Surrogate-model predictions

With ML-predicted r²SCAN+rVV10, we obtain for R-3m RbSmSe2(0001) on R-3m MgAl2Se4(0001) a work of separation of 0.19 J/m². With ML-predicted r²SCAN+rVV10, we obtain for Ta2C(0001) on top of CrI3(0001) (remark: this method failed a lab check: work of separation) a work of separation of 1.36 J/m². Calculations on Mo2C(111) on top of Ni3Si(100) with ML-predicted r²SCAN+rVV10 yield a work of separation of 4.72 J/m². Calculations on Ir2Si(001) on top of Pd3Te2(021) with ML-predicted r²SCAN+rVV10 yield a work of separation of 2.57 J/m². Calculations on LaPb3(111) on top of GaS(0001) with ML-predicted r²SCAN+rVV10 (remark: this method failed a lab check: work of separation) yield a work of separation of 0.4 J/m². With ML-predicted r²SCAN+rVV10, we obtain for ScPd3(111) on top of CaCO3(10-14) (remark: this method failed a lab check: work of separation) a work of separation of 0.99 J/m². Calculations on Cr3C2(001) on top of hexagonal Co(0001) with ML-predicted r²SCAN+rVV10 yield a work of separation of 4.87 J/m². Calculations on ferroelectric orthorhombic ZrO2(100) on top of Cs2ZrCl6(100) with ML-predicted r²SCAN+rVV10 yield a work of separation of 0.27 J/m². Calculations on Ni2In3(10-10) on top of YbHg(110) with ML-predicted r²SCAN+rVV10 yield a work of separation of 2.33 J/m². With ML-predicted r²SCAN+rVV10, we obtain for VIr3(100) on top of NaBr(100) (remark: this method failed a lab check: work of separation) a work of separation of 0.57 J/m². With ML-predicted r²SCAN+rVV10, we obtain for the Mo(110)/spinel-structured MgAl2O4(001) interface (remark: this method failed a lab check: a work of adhesion's change between two substrates) a work of separation of 1.2 J/m². With ML-predicted r²SCAN+rVV10, we obtain for KHoS2(10-14) on top of AlAs(110) a work of separation of 0.69 J/m². Calculations on FeAl6(111) on top of PtTe2(0001) with ML-predicted r²SCAN+rVV10 yield a work of separation of 0.88 J/m². With ML-predicted r²SCAN+rVV10, we obtain for CdCN2(01-12) on top of BeS(100) a work of separation of 1.13 J/m². Calculations on PdTe(0001) on top of VTc(100) with ML-predicted r²SCAN+rVV10 yield a work of separation of 3.76 J/m². With ML-predicted r²SCAN+rVV10, we obtain for Fm-3m NaCl(100) on Fm-3m Rb2PtCl6(110) a work of separation of 0.14 J/m². With ML-predicted r²SCAN+rVV10, we obtain for Mo(110) on top of NaBr(100) (remark: this method failed a lab check: work of separation) a work of separation of 0.48 J/m². Calculations on Bi(01-12) on top of PrPt2(111) with ML-predicted r²SCAN+rVV10 yield a work of separation of 1.93 J/m². Calculations on I4/mmm In(101) on I4/mcm Zr2Si(101) with ML-predicted r²SCAN+rVV10 yield a work of separation of 2.29 J/m². Calculations on NbSi2(0001) on top of Mo5Si3(110) with ML-predicted r²SCAN+rVV10 yield a work of separation of 4.3 J/m². With ML-predicted r²SCAN+rVV10, we obtain for cubic TaN(100) on top of NbIr3(110) a work of separation of 4.18 J/m². With ML-predicted r²SCAN+rVV10, we obtain for TbZn(100) on top of Ni2B(110) a work of separation of 4.07 J/m². Calculations on YB2(10-10) on top of MgSiAs2(110) with ML-predicted r²SCAN+rVV10 (remark: this method failed a lab check: work of separation) yield a work of separation of 2.68 J/m². With ML-predicted r²SCAN+rVV10, we obtain for Cr3C(011) on top of YRh2(100) a work of separation of 4.07 J/m². Calculations on SnSe(111) (Cmcm) on top of CuRhO2(01-12) with ML-predicted r²SCAN+rVV10 yield a work of separation of 1.38 J/m². Calculations on HoS(100) on top of CrB(111) with ML-predicted r²SCAN+rVV10 yield a work of separation of 2.03 J/m². Calculations on I4/mmm SrGa4(101) on Pm-3m RuAl(110) with ML-predicted r²SCAN+rVV10 yield a work of separation of 3.18 J/m². Calculations on Be(10-10) on top of BiInO3(110) with ML-predicted r²SCAN+rVV10 (remark: this method failed a lab check: work of separation) yield a work of separation of 1.94 J/m². Calculations on P42/mnm CoGa3(100) on Fm-3m YSe(100) with ML-predicted r²SCAN+rVV10 yield a work of separation of 1.55 J/m². Calculations on HfSi(001) on top of Nb5B6(010) with ML-predicted r²SCAN+rVV10 yield a work of separation of 3.9 J/m². Calculations on PdSi(011) on top of Sr3P2O8(01-12) with ML-predicted r²SCAN+rVV10 (remark: this method failed a lab check: work of separation) yield a work of separation of 1.08 J/m². Calculations on Ta2N(0001) on top of SnS(100) with ML-predicted r²SCAN+rVV10 (remark: this method failed a lab check: work of separation) yield a work of separation of 2.39 J/m².